Predictions of a model fitted to DFT for possibly hypothetical materials:

Formula; Symmetry; Functional; Distance to the next conduction band [eV]
zinc cadmium indium fluoride Zn2CdIn3F15; I4; ML-r²SCAN; 2.63
C13H17ClP2O; P-1; ML-r²SCAN+rVV10; 0.05
Ho4CdSi3O13; P63; ML-r²SCAN; 0.88
Cs10SrSi4Te2Se4; P-1; ML-r²SCAN+rVV10; 0.16
Rh3V3TaNdO16; C2/c; ML-r²SCAN; 0.03
Te16H14BaO8; C2/c; ML-r²SCAN+rVV10; 0.04
SFe2O6; C2/m; ML-r²SCAN+rVV10; 0.07
rubidium mercury platinum chloride Rb2Hg2PtCl8; C2/m; ML-r²SCAN+rVV10; 1.12
potassium rubidium tin bromide K2RbSn2Br7; C2/m; ML-r²SCAN+rVV10; 0.07
PAsO4; Pnna; ML-r²SCAN; 0.02
Li4P2S7; C2/c; ML-r²SCAN; 0.13
ordered Mg2Zr0.5Ti0.5O4; C2/m; ML-r²SCAN; 0.15